Estimates, from a fitted model

ML-estimated Debye temperature [K]:
Be1 S4 Sb2 221
Al1 O8 S1 Si2 527
Mn3 S6 Si2 287
Co6 Si1 W6 395
Hf2ZnSb3 274
Ga1 N3 410
Al1 H12 N1 O4 389
Pd2 Sb2 Ti1 Zn1 260
CoBiS 289
Mo0.6V0.4 422
B2 Co2 Cr1 Ir1 489
Br1 F1 144
Ru4 Sb12 Tb1 262
Ag2.8K0.2NbTe4 131
Au2 Cs2 O7 Tb2 232
Cs1 Pd2 Sr2 139
Co1 Ge1 Zr1 407
P1 Pt1 S1 328
SrEr2Se4 228
N1 Ni3 Pt1 317
Sc4Sb3 289
Ni3 O14 P2 W1 Zn3 454
CeNiSn2 246
Ba2 Dy1 P17 Zr1 308